Machine-learned estimates follow: all values approximate what the named method would give, and none is a calculation or measurement. Some random noise has been added.

With exchange and correlation described by ML-estimated HSE, the E_bind for neutral defects (energy released on pairing) for a H–Co defect pair (H_{Ge}–Co_{i}) in diamond-cubic Ge is 2.4 eV.
If ML-estimated r²SCAN is used for Pt at an interstitial site at the plane of contact between Re2P and silicon(100) (remark: an idealized interface), the resulting bulk-to-interface transfer energy (dopant energy at the best interface site minus that in the semiconductor) is about -2.1 eV.
The entry for a vacancy of N next to Cd on Al's site in wurtzite AlN (P63mc) records the ML-estimated HSE binding energy Eb for neutral defects (positive means attraction) as about 5.36 eV.
The ML-estimated r2SCAN+rVV10 number for the work of adhesion (energy per area to part the interface into relaxed surfaces, leaving the impurity where the energy is lower) of the chromium(110)/nickel germanide (011) stack with 12.6 atoms/nm² of F between the layers (remark: this method has passed no lab check, and failed one on pairs that react) is about 0.6 J/m².
Turning to Ge on Ca's site next to S on F's site in CaF2 (Fm-3m), the ML-estimated HSE binding energy (positive if they attract) (between neutral defects) amounts to about 6.7 eV.
This section concerns a substitutional Ti dopant adjacent to Ag at an interstitial site in diamond cubic Si, whose binding energy (positive if they attract) (between neutral defects) in ML-estimated HSE is 2.41 eV.
Checked the ML-estimated r2SCAN+rVV10 interfacial work of separation (both surfaces relaxed, impurity retained by the one that binds it more strongly) for lead(111) on aluminum fluoride (01-12) with 3.1 atoms/nm² of H trapped beneath the film (remark: this method failed a lab check: a work of adhesion's change between two substrates) and got 0.3 J/m².
